These calculated values have been blurred a little, so none is exact

Formula  Case  Theory  E_bind for (F_O–Sc_Hf)⁻ from F_O⁰ + Sc_Hf⁻ (positive if bound) [eV]
baddeleyite-type hafnium dioxide  F_O-Sc_Hf  approximate DFT-HSE06  0.02